Surrogate-model predictions

We ran surrogate r²SCAN+rVV10 on TiSi2 (021) [Cmcm]/hexagonal Ta2GaC (0001) and found that its work of interfacial separation is 4.2 J m⁻². We ran surrogate r²SCAN+rVV10 on P63/mmc PtSb(10-11) on Pmmn TaNi3(010) and found that its work of interfacial separation is 3.6 J m⁻². We ran surrogate r²SCAN+rVV10 on MgCu2-type HfMo2 (100)/Cu3Au-type NbIr3 (100) and found that its work of interfacial separation is 6 J m⁻². When Cu (001)/BaWO4 (101) (scheelite type) is calculated with surrogate r²SCAN+rVV10 (remark: this method failed a lab check: a work of adhesion's change between two substrates), the work of separation (WoS) is 0.6 J m⁻². We ran surrogate r²SCAN+rVV10 on cubic NbC (100)/tetragonal Cu2CdSiTe4 (001) (remark: this method failed a lab check: work of separation) and found that its work of interfacial separation is 1 J m⁻². We ran surrogate r²SCAN+rVV10 on orthorhombic Mo2C (111)/tetragonal CaMoO4 (101) (remark: this method failed a lab check: work of separation) and found that its work of interfacial separation is 1.6 J m⁻². We ran surrogate r²SCAN+rVV10 on tetragonal FePt (101)/cubic CaTe (100) (remark: this method failed a lab check: work of separation) and found that its work of interfacial separation is 1.2 J m⁻². We ran surrogate r²SCAN+rVV10 on tetragonal Cu2HgSiTe4 (001)/cubic ZnGa2O4 (100) and found that its work of interfacial separation is 1 J m⁻². We ran surrogate r²SCAN+rVV10 on cubic ZrRh3 (100)/orthorhombic InS (100) (remark: this method failed a lab check: work of separation) and found that its work of interfacial separation is 2.4 J m⁻². We ran surrogate r²SCAN+rVV10 on tetragonal TiH2 (112)/body-centered cubic Mo (110) and found that its work of interfacial separation is 3.3 J m⁻². When cubic Mo3Ga (100)/t-ZrO2 (001) is calculated with surrogate r²SCAN+rVV10 (remark: this method failed a lab check: work of separation), the work of interfacial separation is 1.9 J m⁻². When cubic SrO (100)/orthorhombic GeSe (001) is calculated with surrogate r²SCAN+rVV10, the work of interfacial separation is 0.9 J m⁻².